Approximate values: calculated results with some random noise added.

The short answer is that the approximate r2SCAN meta-GGA segregation energy (from the interior of GaSb) for Mn in place of Ga at the interface of InAs on GaSb(001) (1.33×10¹⁴ per cm²) is about -0.04 eV.
Note on the C-doped Cu Σ3(112) grain boundary (interstitial site 1, 2-fold supercell): segregation energy per defect with approximate r2SCAN (Ansatz, relaxing) is about -1.3 eV.
The value we adopt for the approximate HSE06 hybrid DFT binding energy (positive if they attract) (between neutral defects) of an Al(Hf)-Vac(O) pair in ferroelectric orthorhombic hafnium oxide is 3.54 eV.
Approximate r2SCAN+rVV10 with HSE06 band edges electron barrier from the lower sheet into the upper for a Ca(OH)2/PtSe2 van der Waals heterostructure: 3.30 eV.
In the approximate r2SCAN meta-GGA description of Ca hopping between interstitial positions in rutile tin dioxide (q=+2), the migration barrier (along [0 0 1]) is 0.1 eV.
Evaluating the binding energy (positive if they attract) (v_O(+2) + v_Zn(0) → v_O–v_Zn(+2)) for a vacancy of O next to a vacancy of Zn in wurtzite ZnO (P63mc) with approximate PBE0 gives 1.6 eV.
The approximate HSE06 hybrid DFT result for the binding energy (positive if they attract) (Fermi level at mid-gap) of an O(As)-O(As) pair in zinc blende aluminum arsenide (remark: the host may rearrange around O_As–O_As(0)) is about 1.29 eV.
